Surrogate-model predictions

{"formula": "monoclinic HfO2", "case": "Al replacing a Hf atom next to a Hf vacancy", "xc": "ML-predicted HSE06", "binding energy (positive if they attract) (Al_Hf(-1) + v_Hf(-4) → Al_Hf–v_Hf(-5)) [eV]": -0.01}